These calculated values have been blurred a little, so none is exact

Si3N4 (space group P63/m), -1 state of H_int, β-phase by approximate r2SCAN → long-range migration barrier (along [0 0 1]) 0.58 eV
quartz-type GeO2, C in interstitial configuration carrying total charge 0 by approximate HSE06 → migration enthalpy (along [0 0 1]) 2.55 eV
YOF (space group R-3m), Hf in interstitial configuration carrying total charge +4, rhombohedral by approximate r2SCAN (remark: r2SCAN's barrier changed by +0.34 eV from the smaller supercell to the larger, so it may not be converged in the cell's size; In r2SCAN the search met a form with two or more host atoms on other elements' sites, 3.1 eV under the path's top; The lowest form's or the saddle's largest moves, in the smaller cell and then in HSE06, add up to over 0.8 Å, so HSE06's value is less sure) → kinetic barrier to long-range diffusion (within the (0 0 1) plane) 3.43 eV
Si2N2O (space group Cmc21), Zr in interstitial configuration with charge +2, orthorhombic, unpaired electrons: 2 by approximate r2SCAN → migration barrier (along [0 0 1]) 1.22 eV
In0.5Ga0.5As, with In and Ga in alternate (001) planes (the real alloy is mostly random), S(As) diffusing via V(As) [+2] by approximate r2SCAN (remark: The search reached its limit of time before it had tried every likely hop, so a lower path is likelier than usual; The guest and the vacancy have formal charges of one sign, so they may repel, and be kept together only by the definition) → migration energy (along [0 1 0]) 2.16 eV
WS2, diffusing Si interstitials, q = +2, bulk 2H by approximate HSE06 (remark: r2SCAN's barrier changed by -0.11 eV from the smaller supercell to the larger, so it may not be converged in the cell's size) → activation energy for migration (within the (0 0 1) plane) 1.09 eV
ZnO, Sb_i, q = +3, wurtzite by approximate r2SCAN (remark: In r2SCAN a form with the displaced host atom further from the guest, or the host further rearranged, lies up to 0.3 eV below the lowest compact form) → diffusion barrier (within the (0 0 1) plane) 0.87 eV
ZrSiO4, K interstitial with charge +1, zircon-type by approximate r2SCAN → energy barrier for diffusion (excluding formation) (along [0 0 1]) 0.04 eV